Crystal & Space group & Method & Remark & Result \\
\hline
Ag$_2$P$_7$(1 1 $\bar{2}$) & C2/m, #12 & ML-r²SCAN & - & surface energy 0.6 J/m2 \\
ML MoSe$_2$ supported on TiTe$_2$ & - & ML-r²SCAN+rVV10 with HSE06 band edges & this method failed a lab check & electron barrier 1.1 eV \\